# A fitted model's guesses

At the ML-r2SCAN+rVV10 level, Sc2In2N [R-3m] shows an estimated electronic band gap of 0.00 eV.